Estimated by a model fitted to DFT

Within ML-predicted HSE06, the nearest-neighbour configuration of substitutional F on the O site and the W-on-Ce substitution in fluorite CeO2 (remark: shallow levels aren't counted) is found to have a thermodynamic +3/+2 level above the valence band of 2.62 eV.

The Ga_O-P_Si pair in α-quartz SiO2 was studied in ML-estimated HSE06 (remark: shallow levels aren't counted), where its +3/+2 ionization level above the VBM equals 1.1 eV.

Ga substituting for Zr directly beside O at an interstitial site in monoclinic ZrO2 (P21/c) was studied in estimated HSE06 (remark: shallow levels aren't counted), where its (0/-1) level measured from the valence band maximum equals 1.46 eV.

Interstitial Cu next to interstitial vanadium (V, which isn't a vacancy) in diamond cubic Si (Fd-3m) was studied in ML-predicted HSE, where its binding energy (positive if they attract) (Cu_i(0) + vanadium_i(0) → Cu_i–vanadium_i(0)) equals 0.93 eV.

Within estimated HSE06, a Co_i interstitial beside aluminum on the silicon site in 4H-SiC is found to have a fixed-charge binding energy for Al_Si(-1) + Co_i(0) → Al_Si–Co_i(-1) of 0.3 eV.

Within surrogate HSE06, a nearest-neighbor pair of phosphorus at a sulfur site and a hafnium atom occupying a molybdenum site in molybdenite (MoS2) (P63/mmc) is found to have a binding energy (positive if they attract) (between neutral defects) of 0.4 eV.

Within ML-HSE06, chromium at a silicon site next to a silicon vacancy in SiGe, ordered as zinc blende (the real alloy is random) (remark: shallow levels aren't counted) is found to have a transition level above valence band (0/-1) of 0.41 eV.

Within estimated HSE06, C on La's site next to interstitial F in A-type La2O3 (remark: shallow levels aren't counted) is found to have a E(0/-2) − E_VBM of 4.15 eV.

Within surrogate HSE06, In on Hf's site next to Ni on Hf's site in monoclinic HfO2 is found to have a binding energy for all-neutral constituents of 0.66 eV.

Within ML-estimated HSE06, the 0 state of Cu interstitial in CdTe (zinc-blende) is found to have a migration barrier of 0.38 eV.

Within surrogate HSE06, the nearest-neighbour configuration of Bi at a site normally held by C and Ge substituting for C in diamond (C) (remark: shallow levels aren't counted) is found to have a transition level for +1/0 relative to the VBM of 3.21 eV.

Within ML-predicted HSE06, the C_N-Ni_Ga complex in hexagonal GaN is found to have a binding energy associated with C_N(+1) + Ni_Ga(+1) → C_N–Ni_Ga(+2) of 2.16 eV.

The nearest-neighbour pair of the Be-on-Al substitution and substitutional S on the O site in α-Al2O3 was studied in ML-estimated HSE06, where its complex binding energy for total charge +5 equals 3.13 eV.

Within ML-predicted r2SCAN, I in interstitial configuration carrying total charge +1 in Si2N2O (Cmc21) (orthorhombic) is found to have a kinetic barrier to long-range diffusion of 0.76 eV.

Within estimated HSE06, a vacancy of Be next to interstitial Cl in wurtzite BeO (P63mc) is found to have a binding energy (positive if they attract) (Fermi level at the conduction band's bottom) of -0.7 eV.

The La-on-In substitution with substitutional Cl on the P site as its nearest neighbour in zinc-blende InP was studied in ML-HSE06, where its pair binding energy (Cl_P(+1) + La_In(0) → Cl_P–La_In(+1)) equals 0.31 eV.